Surrogate-model predictions

the trigonal GeO2(10-10)/SnSb2Te4(0001) interface was studied in estimated r²SCAN+rVV10, where its ideal work of separation equals 0.59 J/m2.
Pm-3m ScPd3(110) on P4/mbm Hf3Si2(100) was studied in estimated r²SCAN+rVV10, where its ideal work of separation equals 4.46 J/m2.
Within estimated r²SCAN+rVV10, the PdSb2(110)/NiSi2(111) interface is found to have an ideal work of separation of 1.7 J/m2.
Within estimated r²SCAN+rVV10, P4/mmm TiAlN2(001) [rock salt (100)] on Pnma GeSe(100) (remark: this method failed a lab check: work of separation) is found to have an ideal work of separation of 1.33 J/m2.
the Y2C(0001)/GdVO4(100) interface was studied in estimated r²SCAN+rVV10 (remark: this method failed a lab check: work of separation), where its ideal work of separation equals 2.41 J/m2.
the Cu2ZnSiS4(010)/Ge(111) interface was studied in estimated r²SCAN+rVV10, where its ideal work of separation equals 0.92 J/m2.
Pm-3m BaMoO3(111) on P-62m Pd2Si(11-21) was studied in estimated r²SCAN+rVV10, where its ideal work of separation equals 3.01 J/m2.
Ir(111) on Sr-ended SrVO3(001) (cubic perovskite structure) was studied in estimated r²SCAN+rVV10 (remark: this method has passed no lab check, and failed one on pairs that react), where its ideal work of separation equals 1.5 J/m2.
Within estimated r²SCAN+rVV10, the hexagonal NbN(10-12)/Al(111) interface is found to have an ideal work of separation of 3.38 J/m2.
Within estimated r²SCAN+rVV10, the Pd3Sn(100)/LiO(10-12) interface (remark: this method failed a lab check: work of separation) is found to have an ideal work of separation of 1.54 J/m2.
Within estimated r²SCAN+rVV10, the TaN(10-11) [P-62m]/Cu3NbS4(110) interface (remark: this method failed a lab check: work of separation) is found to have an ideal work of separation of 1.44 J/m2.
the Sb(0001)/Bi2GeTe4(0001) interface was studied in estimated r²SCAN+rVV10 (remark: this method failed a lab check: work of separation), where its ideal work of separation equals 0.37 J/m2.